# Values estimated by a neural network for known or invented materials

When Ag3Au2Ca3 [P-62m, hexagonal] is calculated with ML-r²SCAN (remark: probably metallic, and in good metals electrons carry most of the heat), the minimal lattice thermal conductivity (k_min) is 0.47 W/mK.